Surrogate-model predictions

* monoclinic HfO2 in P2_1/c, Ta-Cu pair (Ta_Hf–Cu_i): ML-estimated HSE complex binding energy for Ta_Hf^+ + Cu_i^2+ -> (Ta_Hf-Cu_i)^3+ (energy released on pairing) -0.36 eV
* Si, As-Cl pair (As_Si–Cl_Si): ML-estimated HSE complex binding energy for As_Si^+ + Cl_Si^0 -> (As_Si-Cl_Si)^+ (energy released on pairing) 1.15 eV
* GaAs, C-La pair (C_Ga–La_Ga): surrogate HSE (remark: shallow levels aren't counted) ε(0/-) − E_v 1.23 eV
* baddeleyite (ZrO2), Re-Te pair (Re_Zr–Te_O): surrogate HSE (remark: shallow levels aren't counted) ε(-/2-) − E_v 4.73 eV
* AlN, Mn-Zr pair (Mn_Al–Zr_Al): ML-estimated HSE (remark: shallow levels aren't counted) E_c − ε(2+/+) 4.83 eV
* θ-Al2O3, migration of the Co interstitial, doubly positive: ML-predicted r²SCAN migration barrier 0.54 eV
* rutile GeO2 in P4_2/mnm, Sc-Y pair (Sc_Ge–Y_Ge): ML-HSE complex binding energy for neutral defects (energy released on pairing) 0.74 eV
* cuprite (Cu2O), Na-F pair (Na_Cu–F_i): ML-HSE complex binding energy for Na_Cu^0 + F_i^+ -> (Na_Cu-F_i)^+ (energy released on pairing) 0.56 eV
* monoclinic ordered Hf0.5Zr0.5O2 in Pc, As-vacancy pair (As_Hf–V_Hf), ordered alloy: ML-estimated HSE complex binding energy for As_Hf^+ + V_Hf^- -> (As_Hf-V_Hf)^0 (energy released on pairing) 0.76 eV
* GaN, Ge-Be pair (Ge_Ga–Be_i): surrogate HSE complex binding energy for E_F at the VBM (energy released on pairing) -1.04 eV
* hexagonal La2O3 in P-3m1, Sn-vacancy pair (Sn_La–V_La): ML-HSE complex binding energy for Sn_La^+ + V_La^3- -> (Sn_La-V_La)^2- (energy released on pairing) 0.66 eV
* 2H-WSe2 in P63/mmc, Nb on W's site next to Zr on W's site: ML-HSE (remark: shallow levels aren't counted) ε(2-/3-) − E_v 1.02 eV